Estimates, from a fitted model

# ML-estimated energy gap [electronvolts]; ML-estimated ΔH_f [eV/atom]
La8Si2TeO19: 4.66 -3.5
CeCuCS5: 2.22 -0.9
TiCo0.26Ni0.74O3: 2.30 -2.5
Ni1.8Mg0.2P2O7: 4.66 -2.2
tetragonal CuAl0.04B0.96S2 (I-42d, tetragonal): 3.56 -0.50
Ca2InBiTe5: 1.04 -0.9
SbBrO: 2.99 -1.1
Ga2SeO2: 2.67 -1.8
Zn8B5Te15F: 1.79 -0.31
Zn0.5V2Mn0.5O6: 1.65 -2.3
Sr3Ge2Se5: 1.72 -1.4
Si6BiTe10: 0.87 -0.18
Fe0.33V0.92Ti0.08Se2: 0.37 -0.8
Cu0.99Ag0.01GaTe2: 1.25 -0.36
Te0.75Al0.25O2: 4.09 -1.6
In0.92Sb1.08Se0.3: 0.48 -0.24
CsErMg3Te3S2: 2.38 -1.5
MgAu0.62Cr0.38O2: 2.21 -2.1
Te0.9Ge0.1I: 1.10 -0.15
Zn0.07Hg0.93S: 1.31 -0.30
K3Sb0.96Si0.04Te3: 1.62 -0.9
GeZnS3: 3.00 -0.68
K3Ce4Dy3C6S24: 2.33 -1.3
LuAgSe0.5S1.5: 2.22 -1.4